Surrogate-model predictions

{"compound": "VB2(10-11)/PtSn(10-10)", "method": "ML-r2SCAN+rVV10", "work of separation [J/m²]": 1.58}
{"compound": "Pd4Se(100)/CuS2(110)", "method": "ML-r2SCAN+rVV10", "work of separation [J/m²]": 2.38}
{"compound": "In(001)/TiN(100)", "method": "ML-r2SCAN+rVV10", "work of separation [J/m²]": 0.92}
{"compound": "RbBr(110)/RuAl2(111)", "method": "ML-r2SCAN+rVV10", "work of separation [J/m²]": 0.36}
{"compound": "Mg(0001)/NbB(111)", "method": "ML-r2SCAN+rVV10", "remark": "this method has passed no lab check, and failed one on pairs that react", "work of separation [J/m²]": 2.52}
{"compound": "Y3Ge5(010)/WS2(0001)", "method": "ML-r2SCAN+rVV10", "remark": "this method failed a lab check: work of separation", "work of separation [J/m²]": 0.51}
{"compound": "Tm(10-10)/WTe2(001)", "method": "ML-r2SCAN+rVV10", "work of separation [J/m²]": 1.68}
{"compound": "Pnma SrRuO3(100) on R-3c LaCuO3(01-12)", "method": "ML-r2SCAN+rVV10", "work of separation [J/m²]": 2.85}